Crystal; Symmetry; Theory; Modulus of rigidity [GPa]
orthorhombic LaNi2Zn; Pmma; ML-DFT (r2SCAN); 32.8
monoclinic Sr2VN3; C2/c; ML-r²SCAN+rVV10; 47.0
monoclinic ordered ZrAg3TeBr2.5Cl2.5; Cm; ML-r²SCAN+rVV10; 7.0
hexagonal Ta4GaC3; P63/mmc; ML-DFT (PBEsol); 162